Approximate values: calculated results with some random noise added.

Approximate r2SCAN+rVV10 puts the unrelaxed work of separation W_sep for 1L HfSe2 contacted by Ta(100) at 2.26 J/m².
The value we adopt for the approximate DFT-HSE06 binding energy (neutral pair from neutral constituents, positive means attraction) of N on O's site next to interstitial Li in monoclinic HfO2 (P21/c) is about 4.17 eV.
The value we adopt for the approximate DFT-HSE06 migration energy along [0 0 1] of Si migration by the interstitial mechanism in TiO2 (P42/mnm, rutile, charge +4) is 0.4 eV.
With the approximate r2SCAN with HSE06 band edges functional, the n-type Schottky barrier height for Ni2B on 6H-SiC(000-1) (remark: this method failed its lab check) works out to 1.15 eV.
Note on a complex of P incorporated on the Ge sublattice and an interstitial H atom in alpha-quartz GeO2 (remark: the host may rearrange around P_Ge–H_i(0)): binding energy (neutral pair from neutral constituents, positive means attraction) with approximate DFT-HSE06 is about 2.68 eV.
Approximate r2SCAN+rVV10 with HSE06 band edges conduction band offset ΔEc (positive if lower in Te) for rhombohedral SrNiF6(11-20) grown on trigonal Te(10-10): -0.4 eV.
In this work, the metastable E_CBM - E(2+/+) for a complex of Si incorporated on the Ga sublattice and an interstitial F atom in α-GaN (remark: Si_Ga–F_i(+2) can rearrange into a lower defect) at the approximate DFT-HSE06 level is 2.32 eV.
